Formula  Space group  Case  Method  Surface formation energy [J/m^2]
monoclinic SrC$_2$(1 0 0) surface  C2/c, no. 15  -  ML-r2SCAN  0.5
hexagonal Ru$_3$La$_4$CaSe$_{13}$(10-10) surface  P6$_3$, no. 173  -  ML-r2SCAN  0.6
monoclinic Bi$_4$Sc$_5$La$_5$Sb$_4$(1 0 -1) surface  C2/m, no. 12  -  ML-r2SCAN+rVV10  0.9
monoclinic Cd$_2$Cu$_2$Ra$_2$S$_5$(1 0 0) surface  C2/m, no. 12  -  ML-r2SCAN  0.4
Bi3SrBr2S3  P-1  (010) surface  ML-r2SCAN  0.2
hexagonal ordered Ta$_{0.5}$Nb$_{0.5}$Se$_2$(0001) surface  P-6m2, no. 187  -  ML-r2SCAN  0.1
hexagonal SnNb$_2$C(30-31) surface  P6$_3$/mmc, no. 194  -  ML-r2SCAN  1.8
monoclinic Al$_2$LaNa$_4$Si$_3$O$_{12}$Cl(0 1 0) surface  Cc, no. 9  -  ML-r2SCAN  1.1
rhombohedral YGa$_3$O$_6$(01-12) surface  R3, no. 146  -  ML-r2SCAN+rVV10  1.5
monoclinic VKCs$_2$S$_4$(1 0 -2) surface  P2$_1$/m, no. 11  -  ML-r2SCAN  0.2
SrCdS2  P63mc  (10-10) surface  ML-r2SCAN+rVV10  0.6
trigonal SnCa$_2$Te$_3$(01-14) surface  P-3m1, no. 164  -  ML-r2SCAN+rVV10  0.4
Sc4Ti15WN20  P4/m  (310) surface  ML-r2SCAN  1.5
GaGeS3  P-31m  (0001) surface  ML-r2SCAN+rVV10  0.1
Dy2PdGeO6  C2/c, monoclinic  (10-1) surface plane  ML-r2SCAN  1.2
tetragonal Al$_8$Cu$_4$La(1 0 1) surface  I4/mmm, no. 139  -  ML-r2SCAN  1.2